Estimates for ideal, clean interfaces

[ML-estimated r2SCAN+rVV10] anti-ThCr2Si2-type Gd2BiO2(001)/anti-K2NiF4-type Ca4Bi2O(001) interface (remark: this method failed a lab check: work of separation): work of separation W_sep = 0.9 J m-2
[ML-estimated r2SCAN+rVV10] I4/m Nb4N5(100) on Pm-3m MgAg(100): work of separation W_sep = 2.19 J m-2
[ML-estimated r2SCAN+rVV10] palladium(111) bonded to zinc metatitanate (0001) (ilmenite type) (remark: this method failed a lab check: a work of adhesion's change between two substrates): work of separation W_sep = 1.26 J m-2
[ML-estimated r2SCAN+rVV10] I4/mmm Bi2O2Se(112) on Pmc21 AlInN2(010) [wurtzite (10-10)]: work of separation W_sep = 1.8 J m-2
[ML-estimated r2SCAN+rVV10] rhombohedral KLaTe2(01-12)/α-BaCu2Se2(001) interface: work of separation W_sep = 0.8 J m-2
[ML-estimated r2SCAN+rVV10] cubic LaPd3(110)/cubic cesium auride (110) interface (remark: this method failed a lab check: work of separation): work of separation W_sep = 1.51 J m-2
[ML-estimated r2SCAN+rVV10] monoclinic tantalum diantimonide (10-1)/trigonal discandium carbide (0001) interface: work of separation W_sep = 2.34 J m-2
[ML-estimated r2SCAN+rVV10] C2/m NbAs2(001) on P2/c InNbO4(010) (remark: this method failed a lab check: work of separation): work of separation W_sep = 2 J m-2
[ML-estimated r2SCAN+rVV10] trigonal IrGe4(10-11)/pyrite-type palladium diantimonide (100) interface: work of separation W_sep = 1.47 J m-2
[ML-estimated r2SCAN+rVV10] cubic yttrium dodecaboride (111)/cubic calcium(111) interface: work of separation W_sep = 3.09 J m-2
[ML-estimated r2SCAN+rVV10] D019 trititanium aluminide (10-10)/cubic TbHg(100) interface: work of separation W_sep = 3.1 J m-2
[ML-estimated r2SCAN+rVV10] rhombohedral PdCoO2(0001)/orthorhombic titanium digermanide (111) interface: work of separation W_sep = 4.02 J m-2
[ML-estimated r2SCAN+rVV10] hexagonal Zr5Al3C(10-10)/B3 beryllium telluride (110) interface (remark: this method failed a lab check: work of separation): work of separation W_sep = 1.28 J m-2
[ML-estimated r2SCAN+rVV10] P213 CoSi(100) on Pm-3m FeNi3(100): work of separation W_sep = 4.03 J m-2
[ML-estimated r2SCAN+rVV10] B2 PrHg(111)/cubic calcium(100) interface: work of separation W_sep = 1.36 J m-2
[ML-estimated r2SCAN+rVV10] orthorhombic titanium monosilicide (110)/layered lithium niobite (0001) interface (remark: this method failed a lab check: work of separation): work of separation W_sep = 0.89 J m-2